Estimates, from a fitted model

For each compound: ML-estimated elastic constant C11 [GPa]; ML-estimated Debye θ [kelvin]; ML-estimated volume modulus [GPa]; ML-estimated shear modulus [GPa]
CsNiOsCl7 = 26.6 150 16.0 8
SnAg = 89 190 62 20
rhombohedral Ni0.25Pb0.75I2 (space group R-3m, rhombohedral) = 30.8 100 16.0 7.5
Rh5Pd4Ga2Hf3Y2 = 228 270 160 53
Si2Tl = 102 220 62 26
cubic Pt2Fe2O7 (space group Fd-3m, cubic) = 350 440 230 90
Sr2PN3 = 201 420 105 53
Ti3NiCuMgO9 = 313 600 174 80
HgH (mercury monohydride) = 41.2 110 20.7 8
Ni2O = 244 390 179 56
Sn2AgIn = 71 160 56 13
SnHoBrO3 = 181 300 81 37
Nb2SmSe2 = 147 250 83 39
Ti0.9V0.1 = 149 330 105 38
Bi3Cs9P4Se15 = 29.2 120 15.2 7.6
Ce0.34Ho0.66 = 49.9 150 32.3 18
IrBa3Cs3F13 = 54 210 33.0 15
Mn0.5Fe0.5 = 192 450 136 80
MoFeCu = 275 430 194 80
Cs3NaCr2O8 = 52 230 28.1 14
Fe0.87Ni0.13 = 196 430 147 68
EuSr12Te2Se11 = 90 240 45.6 27
Fe0.15Ni0.85 = 248 450 185 80
F2 = 6.3 160 4.01 3.5